Please note that all values here are machine-learned estimates of the indicated method's results, not actual calculations or measurements. Some random noise has been added.

For the Br_O substitutional defect immediately neighbouring vanadium at a site normally held by Si in α-quartz SiO2 (remark: all defects neutral), we find the surrogate HSE06 binding energy to be 1.5 eV.
In this work, the pair binding energy for the nearest-neighbour pair of a single Cr atom replacing Hf and Ca at a site normally held by Hf in monoclinic HfO2 (remark: all defects neutral) at the surrogate HSE06 level is 1.00 eV.
The pair dissociation energy (energy needed to split the neutral pair into isolated neutral defects) for substitutional Sc on the Ge site with the Sr-on-Ge substitution as its nearest neighbour in quartz-type GeO2, according to surrogate HSE06, is about 1.4 eV.
The table lists the surrogate HSE06 binding energy (drop in energy from two distant neutral defects to one neutral pair) for a pair of adjacent defects in rutile GeO2 comprising Co at a site normally held by Ge and an interstitial Na atom as 3.8 eV.
Result for Cu2O (Pn-3m) containing a single Cd atom replacing Cu and a vacancy left by a missing O atom as nearest neighbours, surrogate HSE06 level, binding energy (cost of moving the two defects far apart, all species neutral): 0.97 eV.
The surrogate HSE06 data give the pair binding strength (energy by which the neutral pair lies below its separate neutral constituents) for the nearest-neighbour pair of N on the O sublattice and a single Ru interstitial in rutile TiO2 as about 3.18 eV.
Estimated defect-pair binding energy for a complex of a single Pt interstitial and one Fe atom in place of a host Mo atom at nearest-neighbour separation in MoS2 (P63/mmc) (remark: all defects neutral) (surrogate HSE06): about 1.3 eV.
When the nearest-neighbour pair of As on the C sublattice and the Fe_i defect in 4H-SiC is treated with surrogate HSE06, the pairing energy (isolated neutral defects minus neutral pair, positive if bound) is 0.42 eV.
For a defect pair in rutile SnO2 with the Na interstitial next to one Zn atom in an interstitial position, the defect binding energy (pair and separate parts all uncharged, positive means bound) at the surrogate HSE06 level of theory is about 0.87 eV.
Q: What is the surrogate HSE06 binding energy (separated minus paired, all defects neutral) for one Sn atom in place of a host Zr atom paired with a single vanadium interstitial at nearest-neighbour distance in ZrO2 (P21/c)? A: about 0.88 eV.
The predicted pair binding energy (neutral charge states, negative if unbound) for W at an interstitial site next to the Ag interstitial in La2O3, using surrogate HSE06, is about 0.8 eV.
If surrogate HSE06 is used for the 1NN complex of Se on the O sublattice with one Fe atom in an interstitial position in MgO (Fm-3m), the resulting pairing energy (isolated neutral defects minus neutral pair, positive if bound) is about 1.4 eV.
Estimated pair binding energy (neutral charge states, negative if unbound) for one C atom adsorbed on the sheet next to Mn occupying one W site in monolayer WS2 (surrogate HSE06): 1.2 eV.
